Estimated by a model fitted to DFT

- Fm-3m Rh(111) on P-31m Ta2N(0001): estimated r2SCAN+rVV10 W$_{sep}$ 6.39 J m⁻²
- hexagonal NiSb (10$\bar{1}$1)/face-centered cubic Pd (110): estimated r2SCAN+rVV10 W$_{sep}$ 3.29 J m⁻²
- I41/amd Sn(101) on I41/amd YPO4(100): estimated r2SCAN+rVV10 (remark: this method failed a lab check: work of separation) W$_{sep}$ 0.46 J m⁻²
- tetragonal Mn$_{2}$Au (001)/tetragonal ZnSnAs$_{2}$ (110): estimated r2SCAN+rVV10 (remark: this method failed a lab check: work of separation) W$_{sep}$ 2.13 J m⁻²
- Pm-3n Cr3Si(100) on Fm-3m BaF2(111): estimated r2SCAN+rVV10 (remark: this method failed a lab check: work of separation) W$_{sep}$ 0.76 J m⁻²
- C2/c Cu6Sn5(100) on P21/m NbSe3(001): estimated r2SCAN+rVV10 W$_{sep}$ 0.82 J m⁻²
- monoclinic Pt$_{6}$Si$_{5}$ (001)/tetragonal FePt (101): estimated r2SCAN+rVV10 W$_{sep}$ 3.81 J m⁻²
- cubic Cs$_{2}$TeBr$_{6}$ (111)/hexagonal ZnS (0001)B: estimated r2SCAN+rVV10 W$_{sep}$ 0.25 J m⁻²